| Compound | Method | Remark | n-SBH [eV] |
|---|---|---|---|
| Zn(10-10)/monolayer GeSe junction | ML-r2SCAN+rVV10 with HSE06 band edges | this method failed a lab check | 0.85 |
| Ir(111)/monolayer WSSe (S side down) junction | ML-r2SCAN+rVV10 with HSE06 band edges | this method failed a lab check | 0.75 |
| AuAl2(111)/monolayer InSe junction | ML-r2SCAN+rVV10 with HSE06 band edges | this method failed a lab check | 0.19 |
| CoSi2(110)/monolayer SnS2 junction | ML-r2SCAN+rVV10 with HSE06 band edges | this method failed a lab check | 0.58 |
| Ir(111)/monolayer MoSi2N4 junction | ML-r2SCAN+rVV10 with HSE06 band edges | this method failed a lab check | 1.22 |
| TiN(100)/monolayer WSe2 junction | ML-r2SCAN+rVV10 with HSE06 band edges | this method failed a lab check | 0.20 |
| Sn(100)/monolayer SnSe junction | ML-r2SCAN+rVV10 with HSE06 band edges | this method failed a lab check | 0.72 |
| Zn(10-10)/monolayer InSe junction | ML-r2SCAN+rVV10 with HSE06 band edges | this method failed a lab check | 0.24 |
| IrO2(110)/monolayer GeS junction | ML-r2SCAN+rVV10 with HSE06 band edges | this method failed a lab check | 1.40 |
| Cd(0001)/monolayer ZrS2 junction | ML-r2SCAN+rVV10 with HSE06 band edges | this method failed a lab check | 0.27 |
| monolayer BiOCl on In(101) | ML-r2SCAN+rVV10 with HSE06 band edges | this method failed a lab check | -0.31 |
| monolayer HfS2 on TiC(100) | ML-r2SCAN+rVV10 with HSE06 band edges | this method failed a lab check | 0.26 |
| monolayer HfS2 on ZrSiS | ML-r2SCAN+rVV10 with HSE06 band edges | this method failed a lab check | 0.27 |
| monolayer SnSe on TiTe2 | ML-r2SCAN+rVV10 with HSE06 band edges | this method failed a lab check | 1.42 |
| NiSi2(110)/monolayer HfS2 junction | ML-r2SCAN+rVV10 with HSE06 band edges | this method failed a lab check | 0.32 |
| TaS2/monolayer PdSe2 junction | ML-r2SCAN+rVV10 with HSE06 band edges | this method failed a lab check | 1.82 |
| W(110)/monolayer α-In2Se3 (tetrahedral In down) junction | ML-r2SCAN+rVV10 with HSE06 band edges | this method failed a lab check | 0.49 |
| monolayer WSe2 on ZrC(100) | ML-r2SCAN+rVV10 with HSE06 band edges | this method failed a lab check | 0.49 |
| 1T-TaS2/monolayer GaSe junction | ML-r2SCAN+rVV10 with HSE06 band edges | this method failed a lab check | 1.79 |
| Co(0001)/monolayer SnSe2 junction | ML-r2SCAN+rVV10 with HSE06 band edges | this method failed a lab check | 0.12 |
| IrO2(110)/monolayer GaTe junction | ML-r2SCAN+rVV10 with HSE06 band edges | this method failed a lab check | 1.35 |
| Co(10-10)/monolayer SnO junction | ML-r2SCAN+rVV10 with HSE06 band edges | this method failed a lab check | 1.78 |
| NbN(100)/monolayer GaTe junction | ML-r2SCAN+rVV10 with HSE06 band edges | this method failed a lab check | 0.28 |
| TaN(110)/monolayer HfSe2 junction | ML-r2SCAN+rVV10 with HSE06 band edges | this method failed a lab check | 0.14 |